Machine-learning estimates, not calculations

cubic SrSe(100)/6H SiC(0001)A interface by ML-estimated r²SCAN+rVV10 -> ideal work of separation (W<sub>sep</sub>) 0.9 J m-2
tetragonal TiAlN<sub>2</sub>(001) [rock salt (100)]/TiO<sub>2</sub>(100) [P4<sub>2</sub>/mnm] interface by ML-estimated r²SCAN+rVV10 (remark: this method failed a lab check: work of separation) -> ideal work of separation (W<sub>sep</sub>) 2.4 J m-2
Pm-3m NbIr3(110) on P42/n Hf3Ge(110) by ML-estimated r²SCAN+rVV10 -> ideal work of separation (W<sub>sep</sub>) 6.4 J m-2
CuAu(101) on B-ended MgB2(10−14) (aluminium diboride structure) by ML-estimated r²SCAN+rVV10 (remark: this method has passed no lab check, and failed one on pairs that react) -> separation work 2.1 J m-2